Surrogate-model predictions for known or invented materials

Task: estimate the ML-r²SCAN result for Mg2TiB4F [R-3m].
Answer: shear modulus 115 GPa